Machine-learning estimates, not calculations

Compound, Theory, Remark, W_sep [J m⁻²]
Fm-3m Au(110) on Pnma NiGe(001), ML-estimated r²SCAN+rVV10, -, 2.26
tetragonal CuAu(110)/hexagonal SrPd5(10-10) interface, ML-estimated r²SCAN+rVV10, -, 2.92
hexagonal Ti2InN(0001)/cubic Co2MnSi(111) interface, ML-estimated r²SCAN+rVV10, -, 4.91
cubic ZrMo2(111)/bcc Nb(111) interface, ML-estimated r²SCAN+rVV10, -, 5.11
hexagonal NbN(10-11)/orthorhombic Ir3Si4(100) interface, ML-estimated r²SCAN+rVV10, -, 3.72
Pmmn Cu3Ge(100) on C2/c BiO2(100), ML-estimated r²SCAN+rVV10, this method failed a lab check: work of separation, 0.72
fcc Ag(100)/tetragonal PbClF(001) interface, ML-estimated r²SCAN+rVV10, this method failed a lab check: work of separation, 0.46
orthorhombic SrRuO3(010)/bcc Cs(100) interface, ML-estimated r²SCAN+rVV10, -, 1.7
orthorhombic CaBr2(110)/cubic BP(110) interface, ML-estimated r²SCAN+rVV10, -, 0.34
Fm-3m ZrB12(110) on P4/nmm ZrS(001), ML-estimated r²SCAN+rVV10, -, 1.64
Pm-3m TbHg(110) on P-6m2 MoP(10-11), ML-estimated r²SCAN+rVV10, -, 3
fcc Pd(100)/monoclinic NbSb2(10-1) interface, ML-estimated r²SCAN+rVV10, -, 2.6
tetragonal TiAl(101)/hexagonal Dy(10-11) interface, ML-estimated r²SCAN+rVV10, -, 2.64
L12 CuAu3(100)/tetragonal ZrAl3(101) interface, ML-estimated r²SCAN+rVV10, -, 3.38
L12 ScRh3(100)/zircon-type HfSiO4(101) interface, ML-estimated r²SCAN+rVV10, this method failed a lab check: work of separation, 1.97
Os(0001)/anti-anatase-structured Mo2N(101), ML-estimated r²SCAN+rVV10, "this method has passed no lab check, and failed one on pairs that react", 4.53
hexagonal PtSb(10-10)/monoclinic ScAl3N4(010) [wurtzite (11-20)] interface, ML-estimated r²SCAN+rVV10, this method failed a lab check: work of separation, 1.07
trigonal Ni2In3(0001)/orthorhombic ZnGeN2(010) interface, ML-estimated r²SCAN+rVV10, this method failed a lab check: work of separation, 1.83
P4/nmm LaOF(101) on Pbam Pb3O4(110), ML-estimated r²SCAN+rVV10, -, 0.46
Pt(111) on PtSi(210) (MnP structure), ML-estimated r²SCAN+rVV10, "this method has passed no lab check, and failed one on pairs that react", 3.48
cubic ThN(100)/tetragonal ZrO2(101) interface, ML-estimated r²SCAN+rVV10, this method failed a lab check: work of separation, 1.54
cubic LaMg2(100)/hexagonal PdTe(10-11) interface, ML-estimated r²SCAN+rVV10, -, 2.62
tetragonal MoSi2(001)/hexagonal Ti3Se4(10-10) interface, ML-estimated r²SCAN+rVV10, -, 1.72
tetragonal TiSb2(101)/rhombohedral NaTmS2(10-14) interface, ML-estimated r²SCAN+rVV10, this method failed a lab check: work of separation, 0.68
tetragonal Ni3P(100)/β-BeO2H2(001) interface, ML-estimated r²SCAN+rVV10, this method failed a lab check: work of separation, 0.79
orthorhombic TiSi(110)/M-LiTa3O8(110) interface, ML-estimated r²SCAN+rVV10, this method failed a lab check: work of separation, 1.64
orthorhombic ThS2(001)/orthorhombic ThSe2(001) interface, ML-estimated r²SCAN+rVV10, -, 1.87
hexagonal Co(0001)/rhombohedral KLaTe2(0001) interface, ML-estimated r²SCAN+rVV10, this method failed a lab check: work of separation, 0.36
P-3m1 PtSe2(0001) on P63/mmc La(0001), ML-estimated r²SCAN+rVV10, -, 2.18
B2 TiRe(111)/cubic InP(111)B interface, ML-estimated r²SCAN+rVV10, this method failed a lab check: work of separation, 4.85
α-Ti3SiC2(0001)/hexagonal Ba4Ta2O9(0001) interface, ML-estimated r²SCAN+rVV10, this method failed a lab check: work of separation, 0.6
NaTl-type LiGa(111)/corundum-type Mg4Nb2O9(0001) interface, ML-estimated r²SCAN+rVV10, this method failed a lab check: work of separation, 1.42